Predictions of a model fitted to DFT for possibly hypothetical materials.

crystal & symmetry & case & method & remark & result \\
\hline
monoclinic Ga(SO$_{4}$)F & C2/c & at a temperature of 300 K & ML-r2SCAN & - & lattice thermal conductivity without isotope scattering 5 W/mK \\
monolayer platinum diselenide on a titanium nitride (110) electrode & - & - & ML-r2SCAN+rVV10 & - & unrelaxed interfacial cleavage energy 1.7 J/m^2 \\
amorphous In$_{2}$O$_{3}$-P$_{2}$O$_{5}$-Ga$_{2}$O$_{3}$-GeO$_{2}$ (molar ratio 53.6:13.6:14.5:18.2) & - & - & ML-r2SCAN+rVV10 & a learned potential made the glass & volumetric mass density 5.7 g/cm3 \\
trigonal ScCu$_{3}$Se$_{3}$ & P$\bar{3}$1m & - & ML-r2SCAN & - & heat of formation -0.8 eV/atom \\
cubic Ce$_{32}$N$_{31}$O & Pm$\bar{3}$m & - & ML-r2SCAN & - & heat of formation -1.7 eV/atom \\
MgLa2B10O19 & C2 & Mg migration by the vacancy mechanism, charge: 2, path: the easiest & ML-r2SCAN on a learned potential's paths & - & migration barrier 3.0 eV \\
cubic ThRhSi(110) & F$\bar{4}$3m & from the bulk band edges & ML-r2SCAN+rVV10 & - & ionisation energy 3.6 eV \\
orthorhombic Ba$_{3}$ReO$_{5}$Cl$_{2}$ & Cmcm & - & ML-r2SCAN & - & electron effective mass m* 7 m_e \\
amorphous Ge$_{39}$Se$_{28}$Te$_{24}$Si$_{9}$ & - & - & ML-r2SCAN with HSE06's shift & a learned potential made the glass; this method failed a lab check & estimated optical band gap E$_{g}$ from the Tauc plot 0.7 eV \\
Pm-3m LaPd3(100) on Fm-3m PbS(100) & - & - & ML-r2SCAN+rVV10 with HSE06 band edges & this method failed a lab check & barrier height Φ$_{Bn}$ 0.1 eV \\
Na5CrSbS8 & I-4m2 & - & ML-r2SCAN+rVV10 & - & bulk modulus B$_{0}$ 25 GPa \\
hexagonal Ta$_{2}$CAs(0001) & P6$_{3}$/mmc & - & ML-RPBE & - & ΔE_O (RPBE) -1.5 eV \\